At the ML-r²SCAN level, a-SiO2/(B,Eu)Ox/a-HfO2 (B:Eu = 75:25 in the interlayer) (remark: a learned potential made the glass; this method failed a lab check; the HfO2 is largely crystalline) shows a threshold-voltage change (ΔVTH) of -0.27 V.